# Values estimated by a neural network for materials that may not exist

Compound, Theory, Remark, Valence band step from the second layer to the first layer [eV]
"LaScO3–LaGaxIn1−xO3 (x = 0.75) heterointerface, pseudomorphic on PbSnO3(001)", an ML model of a dielectric-dependent hybrid+SOC, this method failed a lab check, -0.05
PbTiO3/Sr0.5Pb0.5TiO3 on AgNbO3(001), an ML model of a dielectric-dependent hybrid+SOC, this method failed a lab check, 0.01
"Ba0.5Ca0.5Hf0.25Ti0.75O3–PbTiO3 heterointerface, pseudomorphic on SrTiO3(001)", an ML model of a dielectric-dependent hybrid+SOC, this method failed a lab check, -1.27
LaAl0.25Y0.75O3/LaAl0.5In0.5O3 on KTaO3(001), an ML model of a dielectric-dependent hybrid+SOC, this method failed a lab check, 0.08